{"compound": "HfTaN3", "space_group": "P6/mmm, no. 191", "method": "ML-r²SCAN", "ΔE_f [eV/atom]": -1.32}